Neural-network predictions for materials that may not exist

[ML-r2SCAN meta-GGA] non-crystalline Ta2O5/Sc2O3-doped SiO2 (21.7 mol% Ta2O5 and 2.5 mol% Sc2O3) (remark: a learned potential made the glass): formation energy per atom = -3.0 eV per atom
[ML-r2SCAN meta-GGA] HgBe4TeS4 [I-4]: ε_elec from r2SCAN = 6.2
[ML-r2SCAN+rVV10] R-3m PdCoO2(0001) on Pnma SrHfO3(010) (remark: this method failed a lab check): interfacial work of separation = 2.3 J m⁻²
[an ML model of a dielectric-dependent hybrid + SOC] BaHf0.75Ti0.25O3/strontium stannate heterojunction on BaSnO3(001) (remark: this method failed a lab check): CBO (SrSnO3 − BaHf0.75Ti0.25O3) = -0.9 eV